Approximate values: calculated results with some random noise added.

Checked the approximate DFT (r2SCAN) upper bound on the 3D migration barrier for La hopping between interstitial positions in zircon-type HfSiO4 (q = +3) and got 2.1 eV.
Evaluating the transition level ε(+1/0) measured from the VBM for the N_{B} defect in hexagonal BN with approximate hybrid DFT (HSE06) gives about 2.09 eV.
With the approximate DFT (r2SCAN) functional, the E_seg (relative to bulk In0.5Al0.5As) for the chlorine interstitial at the interface between In0.5Al0.5As and the InP(001) substrate (1.43×10¹⁴ per cm²) (remark: a nearly equal site gives another shift) works out to 0.09 eV.
For the Zn_{Ga}-C_{O} complex in β-Ga2O3, approximate hybrid DFT (HSE06) gives the transition level ε(0/-1) measured down from the CBM as about 1.14 eV.
Q: What is the approximate DFT (r2SCAN) binding energy of the complex for (Nb_{W}–V_{W})^{-3} formed from Nb_{W}^{-1} + V_{W}^{-2} (energy cost of separating the pair) for Nb on W's site next to a vacancy of W in 2H-WSe2 (P63/mmc)? A: -0.4 eV.
Based on approximate hybrid DFT (HSE06), the binding energy of the complex for Fermi energy at the conduction band edge (energy cost of separating the pair) for N on O's site next to a vacancy of La in hexagonal La2O3 (P-3m1) is estimated at about -0.82 eV.
With exchange and correlation described by approximate DFT (r2SCAN), the partitioning energy (bulk Ge minus bulk Si) for substitutional S on Ge or Si sites at the Ge/Si(110) interface (1.59×10¹⁴ per cm²) is -0.23 eV.
Evaluating the maximum E_saddle among steps that move the dopant for migration of the F_{O}–V_{O} pair in rutile TiO2 (q = +3) (remark: The guest and the vacancy have formal charges of one sign, so they may repel, and be kept together only by the definition) with approximate hybrid DFT (HSE06) gives 0.5 eV.
Approximate hybrid DFT (HSE06) | Cr migration by the interstitial mechanism in SiGe (F-43m, ordered zinc-blende, charge +1, unpaired electrons: 5) | migration barrier in all three dimensions | 0.73 eV
Within approximate hybrid DFT (HSE06), the metastable transition level ε(+2/+1) measured down from the CBM for the Si_{i}-Bi_{Si} complex in diamond cubic Si comes to about 0.86 eV.
What does approximate DFT (r2SCAN) give for the upper bound on the 3D migration barrier of In hopping between interstitial positions in tetragonal SnO (q = +1)? about 0.85 eV.
The short answer is that the approximate hybrid DFT (HSE06) valence band offset ΔEv (positive if lower in InP) for the In0.5Ga0.5As/InP(001) interface is about 0.5 eV.
